MgNp₂O₉Rb₃ (Pna2₁, no. 33)
functional: ML-HSE06
estimated band-gap energy: 2.90 eV

Cl₆GeRb₂ (I-42m, no. 121)
functional: ML-DD-RSH-CAM with spin-orbit coupling
estimated band-gap energy: 6.05 eV

Ac₃O₉Y (R3c, no. 161)
functional: ML-HSE06
estimated band-gap energy: 4.62 eV

Al₂Ge₃S₁₂Si₄Te (P-4m2, no. 115)
functional: ML-HSEsol
estimated band-gap energy: 2.13 eV

CuIn₄Se₈Zn (R3m, no. 160)
functional: ML-HSE06
estimated band-gap energy: 0.00 eV

NiSe₄ (P4/mnc, no. 128)
functional: ML-HSE06
estimated band-gap energy: 0.00 eV

Mg₄Sc₅Zn (P4/mmm, no. 123)
functional: ML-HSE06
estimated band-gap energy: 0.00 eV

AgC₁₀Cl₁₁CoO₈ (P2₁, no. 4)
functional: ML-HSE06
estimated band-gap energy: 2.48 eV